Approximate values from a learned model for known or invented materials (not calculations).

ML-r²SCAN+rVV10 run on α-In2Se3 monolayer (octahedral In down)/Mo(100) finished: unrelaxed work of adhesion = 5.37 J/m2